Estimates, from a fitted model

# ML-estimated formation enthalpy [eV/at.]
PdSi$_7$O$_{16}$ = -2.78
potassium dysprosium oxide (KDyO2) = -3.08
Ho$_8$CoBi$_3$ = -0.66
HfSb = -0.73
Cd2TeS = -0.62
anticotunnite Cs$_2$Se = -1.32
TiZnSe$_3$ = -1.05
GdAs$_2$ (No. 227) = -1.06
Ce0.42Nd0.58O1.9 = -3.72
ZnI = -0.62
Li$_4$In$_{23}$ = -0.13
CuSiRu2 = -0.32
Ta$_{0.04}$Cr$_{0.96}$Cl$_2$ = -1.35
Li$_3$MgGaWF$_{12}$ = -3.06
Mg$_2$Al$_{11}$ = -0.02
Mg$_2$Hg$_2$GeTe$_6$ = -0.45
MoH$_2$O$_3$ = -1.49
In5AgO8 = -1.70
Ge$_7$Si$_{24.5}$C$_{0.5}$ (No. 1) = -0.02
P$_4$N = -0.02
Cr$_2$Cd$_3$As$_4$ = -0.23
Sr$_3$Sb$_2$ = -1.14
Cs7VTi4S14 = -1.51
Yb5HoGa6 = -0.59
La2I3N = -1.85
TiPdSi = -0.86
Ag$_7$AsO$_6$ = -0.53
Rb$_2$ReBr$_6$ = -1.23
ScCuCN2 = -0.70
AuSb = -0.05
MnSiO$_4$ = -2.41
Sn7GeO12 = -1.72